Estimates from a network trained on simulations for real and hypothetical materials

Calculations on Ge on Ta's site in Ba4Ta2O9 [P63/m] with ML-r2SCAN with HSE06 band edges (remark: further charges may be stable) yield a transition level above valence band (0/-1) of 1.45 eV. Calculations on a stack of two NbS3 monolayers with ML-r2SCAN+rVV10 (remark: this method failed a lab check) yield a work of separation of 0.337 J/m². Calculations on a Cl_O center in Zr3O3N2 [Cm, No. 8] with ML-r2SCAN with HSE06 band edges (remark: further charges may be stable) yield a transition level above valence band (+1/0) of 3.49 eV. Calculations on the TaB2/ZnO(0001) contact with ML-r²SCAN yield an interface energy of -1.64 J/m². With ML-r2SCAN+U, we obtain for C12H18Fe3N4O18 [P-1, No. 2] (remark: without LO-TO splitting) a highest zone-center phonon frequency of 3614 cm-1. With ML-r²SCAN, we obtain for ZrSiSb [P4/nmm] (remark: without LO-TO splitting) a highest zone-center phonon frequency of 311 cm-1. With ML-HSE06+D3, we obtain for Nb3CI4Cl3 [P3m1, No. 156] an estimated band gap of 1.30 eV. With ML-r²SCAN, we obtain for Ni4Be5Si2 [P-3m1, No. 164] a plasma energy in r2SCAN of 5.47 eV. Calculations on Sn24.6Ga5.7Ta3.4O66.3 glass with ML-r2SCAN+rVV10 (remark: a learned potential made the glass) yield a formation energy of -1.91 eV/atom. Calculations on the (103) Sn2NbO4 surface [I4/mmm, No. 139] with ML-r²SCAN yield a work function of 4.06 eV. With ML-r2SCAN+rVV10, we obtain for Ba2LaInS5 [P-1, No. 2] (remark: without LO-TO splitting) a highest zone-center phonon frequency of 349 cm-1. With ML-HSE06 + SOC, we obtain for GaAs/AlSb on GaAs(110) (remark: this method failed a lab check) an electron barrier from the first layer into the second of -0.17 eV.